W_Nb in MoNb2O8 [P1, #1] (in the growth environment that most promotes this defect) was studied in ML-r²SCAN with HSE06 band edges (remark: further charges may be stable), where its formation energy with the Fermi level at midgap equals -1.03 eV. Within ML-r²SCAN with HSE06 band edges, V_Ga in ordered Ga1.75Al0.25Se5 [Cm, #8] (in the growth environment that most promotes this defect) (remark: further charges may be stable) is found to have a formation energy with the Fermi level at midgap of 0.71 eV.